| Formula | Space group | Method | Elastic stiffness C13 [GPa] |
|---|---|---|---|
| BaMg<sub>2</sub>P<sub>2</sub> | P-3m1 | ML-r²SCAN+rVV10 | 30 |